A fitted model's guesses (not simulated directly).

TaRhZn$_{3}$ in Cmcm | ML-DFT-r2SCAN | smallest eigenvalue of the unscreened plasma frequency tensor: 2.82 eV
AgGa$_{2}$ in Cmcm | ML-r²SCAN+rVV10 | smallest eigenvalue of the unscreened plasma frequency tensor: 6.55 eV
YPd5As2 in Immm | ML-DFT-r2SCAN | smallest eigenvalue of the unscreened plasma frequency tensor: 2.97 eV
ScAu$_{2}$Zn$_{2}$ in Cmcm | ML-DFT-r2SCAN | smallest eigenvalue of the unscreened plasma frequency tensor: 3.84 eV
TiMnGa in P6$_{3}$/mmc | ML-DFT-r2SCAN | smallest eigenvalue of the unscreened plasma frequency tensor: 3.23 eV
LaZr8Sc5NbV2In6 in Pmmn | ML-DFT-r2SCAN | smallest eigenvalue of the unscreened plasma frequency tensor: 1.49 eV
LaGaSi2 in P-3m1 | ML-DFT-r2SCAN | smallest eigenvalue of the unscreened plasma frequency tensor: 2.28 eV
Ca$_{3}$Ni$_{4}$Sn$_{4}$ in Immm | ML-DFT-r2SCAN | smallest eigenvalue of the unscreened plasma frequency tensor: 2.84 eV
Al3Ga16Ag15Ir4 in C2/m | ML-DFT-r2SCAN | smallest eigenvalue of the unscreened plasma frequency tensor: 3.25 eV
Zr5TiIr6 in Immm | ML-DFT-r2SCAN | smallest eigenvalue of the unscreened plasma frequency tensor: 2.76 eV
Ta$_{2}$BP in P6$_{3}$/mmc | ML-DFT-r2SCAN | smallest eigenvalue of the unscreened plasma frequency tensor: 3.08 eV
LaScGe in P$\bar{6}$2m | ML-DFT-r2SCAN | smallest eigenvalue of the unscreened plasma frequency tensor: 1.33 eV
DyPtGa in Pnma | ML-DFT-r2SCAN | smallest eigenvalue of the unscreened plasma frequency tensor: 3.46 eV
Y$_{2}$LaS$_{3}$ in Immm | ML-r²SCAN+rVV10 | smallest eigenvalue of the unscreened plasma frequency tensor: 5.50 eV
Ta$_{2}$RhPt$_{6}$ in C2/m | ML-DFT-r2SCAN | smallest eigenvalue of the unscreened plasma frequency tensor: 3.08 eV
Sc$_{2}$AgTe in Cmcm | ML-DFT-r2SCAN | smallest eigenvalue of the unscreened plasma frequency tensor: 1.64 eV
CaMg2Ti2 in I4/mmm | ML-DFT-r2SCAN | smallest eigenvalue of the unscreened plasma frequency tensor: 1.62 eV
GeFePd$_{6}$ in P4/mmm | ML-DFT-r2SCAN | smallest eigenvalue of the unscreened plasma frequency tensor: 3.26 eV
Ir$_{5}$Nb$_{2}$Ni$_{6}$ in R$\bar{3}$m | ML-DFT-r2SCAN | smallest eigenvalue of the unscreened plasma frequency tensor: 2.59 eV
La$_{3}$In$_{8}$Ge$_{3}$ in Immm | ML-DFT-r2SCAN | smallest eigenvalue of the unscreened plasma frequency tensor: 3.09 eV
La$_{3}$Cu$_{6}$Sn$_{5}$ in Immm | ML-DFT-r2SCAN | smallest eigenvalue of the unscreened plasma frequency tensor: 2.64 eV
Y$_{8}$CuTe$_{4}$S$_{3}$ in R$\bar{3}$m | ML-r²SCAN+rVV10 | smallest eigenvalue of the unscreened plasma frequency tensor: 2.12 eV
In2Mo4PdRu3Pt2 in P21/m | ML-DFT-r2SCAN | smallest eigenvalue of the unscreened plasma frequency tensor: 2.23 eV
ScNb5C4 in C2/m | ML-DFT-r2SCAN | smallest eigenvalue of the unscreened plasma frequency tensor: 2.12 eV
ZrTiSn in P4/nmm | ML-DFT-r2SCAN | smallest eigenvalue of the unscreened plasma frequency tensor: 2.13 eV
Zr$_{9}$Pt$_{11}$ in I4/m | ML-DFT-r2SCAN | smallest eigenvalue of the unscreened plasma frequency tensor: 2.34 eV
LaCo$_{2}$C$_{2}$ in I4/mmm | ML-DFT-r2SCAN | smallest eigenvalue of the unscreened plasma frequency tensor: 3.66 eV
YNb$_{4}$B$_{4}$ in P4$_{2}$/nmc | ML-DFT-r2SCAN | smallest eigenvalue of the unscreened plasma frequency tensor: 2.71 eV
ordered YZn$_{3}$Ga$_{0.5}$Al$_{0.5}$ in C2/m | ML-DFT-r2SCAN | smallest eigenvalue of the unscreened plasma frequency tensor: 4.15 eV
Ni$_{2}$Ti$_{3}$Sn$_{3}$ in Pmmm | ML-DFT-r2SCAN | smallest eigenvalue of the unscreened plasma frequency tensor: 2.11 eV
Y$_{3}$In$_{2}$Ga$_{3}$Au$_{3}$ in I$\bar{4}$m2 | ML-DFT-r2SCAN | smallest eigenvalue of the unscreened plasma frequency tensor: 2.62 eV
Ir$_{3}$Pd in I4/mmm | ML-DFT-r2SCAN | smallest eigenvalue of the unscreened plasma frequency tensor: 6.40 eV